A machine-learned model estimated all of the following values to approximate the stated functional; they are not calculations or measurements. Some random noise has been added.

Applied to the 1NN complex of Sn occupying one La site with an interstitial B atom in La2O3, ML-HSE06 gives the defect binding energy (pair and separate parts all uncharged, positive means bound) as 3.17 eV.
What does ML-r2SCAN+rVV10 give for the film-substrate work of separation (including relaxation, with the impurity remaining on the surface where it is more stable) of the W(110)-on-TaN-ended Ta2N(10-11) (ε-Fe2N structure) interface carrying Si at a dose of 9.2e14 cm^-2 (remark: this method has passed no lab check, and failed one on pairs that react)? 3.37 J/m2.
The ML-HSE06 result for the binding energy (separated minus paired, all defects neutral) of the nearest-neighbour configuration of one O atom in an interstitial position and H substituting for Ge in germanium is 1.46 eV.
The entry for Sb(0001) on KMgF3(110) (cubic perovskite structure) with a sheet density of 3.0e14 C atoms per cm² trapped beneath the film (remark: this method failed a lab check: a work of adhesion's change between two substrates) records the ML-r2SCAN+rVV10 work of separation (relaxed, with the impurity staying on whichever surface gives the lower energy) as 0.3 J/m².
For β-Si3N4 containing substitutional Bi on the N site and one C atom in place of a host N atom as nearest neighbours (remark: all defects neutral), the ML-HSE06 binding energy is about 2.28 eV.
The ML-r2SCAN value of the separation energy per unit area (after relaxation, impurity kept on the side that minimizes the energy) for a layer of TiN(001) on a substrate of fluorite-type ThO2(110) with B impurities at 3.8e14 cm⁻² sandwiched between them (remark: not checked against measurements) is 0.8 J/m2.
What does ML-HSE06 give for the neutral-pair binding energy of the Zr_i defect directly beside substitutional In on the Si site in ZrSiO4? 7.00 eV.
The ML-HSE06 number for the pairwise binding energy of the F-on-O substitution with O at an interstitial site as its nearest neighbour in La2O3 (P-3m1) (remark: all defects neutral) is 2.98 eV.
When the nearest-neighbour pair of the Pd_i defect and substitutional Ga in germanium (remark: all defects neutral) is treated with ML-HSE06, the pairwise binding energy is about 1.0 eV.
For reference, the ML-r2SCAN interface segregation energy for the Be-on-Si substitution in the interfacial region of HfC/SiGe(001) (remark: an idealized interface) is -1.59 eV.
Method: ML-HSE06; property: neutral-pair binding energy; structure: a single F atom replacing As directly beside substitutional F on the As site in BAs (F-43m); value: about 1.5 eV.
In this work, the neutral binding energy (referenced to the two isolated neutral defects, positive if pairing is favoured) for a defect pair in bulk 2H-WSe2 with substitutional C on the W site next to one Li atom in an interstitial position at the ML-HSE06 level is 1.8 eV.
If you need the association energy (energy released on pairing, with all species neutral) for a defect pair in rutile GeO2 with an extra Sc atom between lattice sites next to the H_O substitutional defect, ML-HSE06 gives about 1.20 eV.
